Surrogate-model predictions

{"formula": "Pm-3m BaMoO3(100) on P63/mmc Hf(10-11)", "xc": "ML-estimated r²SCAN+rVV10", "interface separation energy [J/m^2]": 3.68}
{"formula": "cubic TmIn3(111) on cubic Ag(111)", "xc": "ML-estimated r²SCAN+rVV10", "interface separation energy [J/m^2]": 1.82}
{"formula": "tetragonal ZrAl3(001) on tetragonal Ni3P(110)", "xc": "ML-estimated r²SCAN+rVV10", "interface separation energy [J/m^2]": 3.14}
{"formula": "hexagonal Re(10-10) on tetragonal AcOCl(001)", "xc": "ML-estimated r²SCAN+rVV10", "remark": "this method failed a lab check: work of separation", "interface separation energy [J/m^2]": 0.86}
{"formula": "tetragonal Pa(101) on cubic AgI(110)", "xc": "ML-estimated r²SCAN+rVV10", "remark": "this method failed a lab check: work of separation", "interface separation energy [J/m^2]": 1.65}
{"formula": "R-3c NdAlO3(10-14) on P21/c LaTaO4(100)", "xc": "ML-estimated r²SCAN+rVV10", "interface separation energy [J/m^2]": 1.63}
{"formula": "Pm-3m Pd3Sn(110) on R32 Ni3Se2(10-11)", "xc": "ML-estimated r²SCAN+rVV10", "interface separation energy [J/m^2]": 1.94}
{"formula": "Ir(111) on Si2N2O(010) (sinoite structure)", "xc": "ML-estimated r²SCAN+rVV10", "remark": "this method failed its lab check", "work of interfacial separation per unit area [J/m^2]": 2.32}
{"formula": "hexagonal ZnO(11-20) on trigonal BaSb2O6(10-12)", "xc": "ML-estimated r²SCAN+rVV10", "interface separation energy [J/m^2]": 1.34}
{"formula": "Pbcn FeAl3Si2(100) on Fm-3m TbTe(100)", "xc": "ML-estimated r²SCAN+rVV10", "interface separation energy [J/m^2]": 1.1}
{"formula": "cubic NiMnSb(100) on tetragonal Mg2NF(001)", "xc": "ML-estimated r²SCAN+rVV10", "remark": "this method failed a lab check: work of separation", "interface separation energy [J/m^2]": 2.09}
{"formula": "monoclinic Pt3Si(110) on trigonal SrMg2Bi2(10-11)", "xc": "ML-estimated r²SCAN+rVV10", "remark": "this method failed a lab check: work of separation", "interface separation energy [J/m^2]": 1.62}